Machine-learned estimates follow: all values approximate what the named method would give, and none is a calculation or measurement. Some random noise has been added.

Entry for the tungsten interstitial adjacent to a silver-for-zinc substitution in cubic zinc sulphide: ML-estimated HSE06 binding energy (positive if they attract) (between neutral defects) = about 3.8 eV.
For a nearest-neighbor In_B–Na_i pair in zinc-blende boron arsenide, the ML-estimated HSE06 Eb for neutral pair from neutral constituents (energy cost of separating the pair) is 0.40 eV.
Applied to the nearest-neighbour pair of an adsorbed F atom and the N-on-Se substitution in ML MoSe₂, ML-estimated HSE06 gives the association energy (energy released on pairing, with all species neutral) as 1.37 eV.
Our ML-estimated HSE06 estimate of the binding energy (positive if they attract) (between neutral defects) for a pair made of a substitutional Cd impurity at the Ca site and a Pt interstitial (Cd$_{\mathrm{Ca}}$–Pt$_{\mathrm{i}}$) in cubic calcium difluoride (No. 225) is 1.6 eV.
With ML-estimated HSE06, the binding energy of the complex for neutral pair from neutral constituents (positive = bound) for the (Fe_Zn + Hᵢ) complex in zinc-blende ZnS (F4̄3m) is 2.3 eV.
The pairwise binding energy obtained with ML-estimated HSE06 for ML WS₂ with one Br atom in place of a host S atom sitting right next to substitutional Br on the S site (remark: all defects neutral) is about 1.0 eV.
Method: ML-estimated HSE06; property: complex binding energy (neutral defects, positive means attraction); structure: the Nb_i-Cr_Be complex in bromellite (BeO); value: about 3.3 eV.
Using ML-estimated HSE06, we find that the binding energy (positive if they attract) (between neutral defects) for V_Ga-Al_Ga in GaP is about -0.14 eV.
